SrB4S7 [P-6m2] by ML-HSE06 hybrid DFT -> electronic permittivity 5.54
amorphous In$_{0.55}$Al$_{0.3}$Si$_{0.15}$O$_{1.575}$ by ML-r2SCAN+rVV10 (remark: a learned potential made the glass) -> density 5.18 g/cm³